Estimates, from a fitted model

Columns: ML-estimated thermal expansion coefficient [ppm/°C]; ML-estimated volume per atom V₀ [Å³]; ML-estimated volume modulus [gigapascals]
Na2Mg2SeO6: 17.4 12.04 71
Ti2N0.94Bi0.06: 7.8 12.79 190
ZnNiGeO4: 8.8 10.46 175
Ti0.87Nb0.13 (Cmcm, orthorhombic): 9.4 17.58 105
Co3O: 12.0 10.46 174
Zr3SnO8: 6.2 11.54 192
ErZn2Si2: 13.5 17.51 86
Co1.22Rh0.78: 11.7 12.30 212
P7Re3: 6.0 14.59 212
Zn2.99Y0.01Sb2: 17.8 23.8 51
BrO2: 42.3 16.92 16.0
Pb2OC (P6_3/mmc, hexagonal): 16.2 19.55 61
Dy0.96Ho0.04MnO3: 8.8 11.58 172
RbNi5: 16.2 14.96 96
La3Ni1.96Co0.04O6.95: 13.0 12.58 148
Pd0.9Cu0.1: 12.4 14.51 186